Surrogate-model predictions for real and hypothetical materials:

Formula & Symmetry & Case & Functional & Remark & Result \\
\hline
NdBi3O4Br4 & Pmm2 & - & ML-r2SCAN+rVV10 & - & valence-band hole effective mass 1.49 mₑ \\
hexagonal Tb (0001) on tetragonal FeF2 (101) & - & - & ML-r2SCAN+rVV10 & this method failed a lab check & W_sep 2.47 J/m² \\
MoMgO3 & P-421c & - & ML-r2SCAN+U+rVV10 & - & formation energy per atom -2.37 eV atom⁻¹ \\
Mg4CdO5 (11-21) surface & P3m1 & - & ML-r2SCAN & - & surface formation energy 1.32 J/m² \\
Li4La3Pt4 & Immm & (011) surface & ML-r2SCAN & - & workfunction 2.76 eV \\
Mn8Nb8CrCo7 & R-3m & - & ML-r2SCAN & - & Drude plasma energy ħΩ_p 1.86 eV \\
Ir2RhFe5 & P31m & - & ML-r2SCAN & - & Drude plasma energy ħΩ_p 4.21 eV \\
B-terminated TiB2 (0001) (aluminium diboride structure) covered by Os (0001) & - & - & ML-r2SCAN+rVV10 & this method failed a lab check & W_sep 5.26 J/m² \\